Properties predicted by machine learning for known or invented materials (not calculations):

ML-r²SCAN predicts that the (113) surface of ZnSnP2 (P-4m2) has a surface energy of 0.9 J/m2.
ML-r2SCAN+rVV10 with HSE06 band edges gives Fdd2 Sr3P4(110) on R3m BaTiO3(11-20) a valence offset (film less substrate) of 3.0 eV.
ML-r2SCAN+rVV10 with HSE06 band edges gives CaAl4O7 (110) [C2/c] on top of YF3 (010) [Pnma] a valence offset (film less substrate) of 3.1 eV.
ML-r2SCAN with HSE06 band edges predicts that the Si_Ga defect in ordered Ga0.5Al1.5O3 (No. 2) (under the most favorable growth conditions for the defect) (remark: further charges may be stable) has a formation energy with Fermi level in mid gap of -0.2 eV.
ML-HSE06 gives MgZnBeO3 (P21) an estimated band gap of 4.9 eV.
ML-r2SCAN+rVV10 gives Sr3GeSe2S3 (No. 227) a bulk modulus of 46 GPa.
ML-r2SCAN and r2SCAN+rVV10 gives ordered Mg0.5Hg0.5S (No. 33) a static permittivity of 11.
ML-r2SCAN+rVV10 gives InClTe (Cm) a mean electron mass of 0.4 m_e.
ML-r²SCAN gives lithium metavanadate (LiVO3) (No. 4) a static permittivity of 6.3.
ML-r²SCAN predicts that CaSnSiO4·H2O (No. 9) has a static permittivity of 11.
ML-r2SCAN+rVV10 predicts that amorphous Mg0.51Ga0.27Ge0.22Ox (remark: a learned potential made the glass) has a Young's modulus of 109 GPa.
ML-r2SCAN+rVV10 predicts that the (010) surface of Zn2TiSnN4 (Pmn21) has an ionization energy of 5.8 eV.
ML-r²SCAN gives the (111) surface of Ca3Y4S8 (C2/m) an adsorption energy of H by r2SCAN of 0.1 eV.
ML-r2SCAN with HSE06 band edges gives the Mg_Cu defect in cuprite red copper oxide (under the most favorable growth conditions for the defect) (remark: further charges may be stable) a formation energy with Fermi level in mid gap of 2.5 eV.
ML-r²SCAN predicts that FeLuO3 (10-11) (No. 148) has a surface energy of 1.3 J/m2.
ML-r²SCAN gives NiRh4 (121) (No. 87) a surface energy of 2.2 J/m2.